Surrogate-model predictions

With ML-predicted r²SCAN+rVV10, we obtain for Ni3Sn4(100) [C2/m]/VNi3(101) [I4/mmm] a work of separation of 4.41 J/m².

With ML-predicted r²SCAN+rVV10, we obtain for a Be(0001) coating on SrSnO3(001) (remark: this method failed a lab check: a work of adhesion's change between two substrates) a work of separation of 2.29 J/m².

With ML-predicted r²SCAN+rVV10, we obtain for Pbca HfO2(001) on Fm-3m RbI(100) a work of separation of 0.48 J/m².

With ML-predicted r²SCAN+rVV10, we obtain for LaRu2(111) [Fd-3m]/RuO2(101) [P4_2/mnm] a work of separation of 3.16 J/m².